ML-r2SCAN with HSE06 band edges gives diamond(110) covered by Y5Si3 (remark: this method failed a lab check) an electron barrier of 4.2 eV.